crystal	theory	remark	energy of formation from the elements [eV per atom]
amorphous W72P28	ML-r2SCAN	a learned potential made the glass	0.10
amorphous Al45Bi33La22 oxide	ML-r2SCAN+rVV10	a learned potential made the glass	-2.73
a-Te68Ge17Se15	ML-r2SCAN+rVV10	a learned potential made the glass	0.04
amorphous Ni81B14Nb5	ML-r2SCAN	a learned potential made the glass	-0.04
Ni61P27Pt12 metallic glass	ML-r2SCAN	a learned potential made the glass	-0.37
a-Te49As47S4	ML-r2SCAN+rVV10	a learned potential made the glass	0.11
amorphous La67Si29Y4 oxynitride with 48% N	ML-r2SCAN+rVV10	a learned potential made the glass	-2.55
a-ZrO2-La2O3-Ta2O5 (21.4 mol% La2O3 and 16.6 mol% Ta2O5, balance ZrO2)	ML-r2SCAN+rVV10	a learned potential made the glass	-3.58